Properties predicted by machine learning for materials that may not exist (not simulated directly):

ML-r²SCAN+rVV10 run on KCl (100) on a MgSiN₂ (100) substrate finished: dipole potential step across the interface = -1.5 eV
ML-r²SCAN+rVV10 run on P-6m2 ZrTe(10-10) on P42/mnm MgSb2O6(001), fit 2 finished: dipole potential step across the interface = -1.2 eV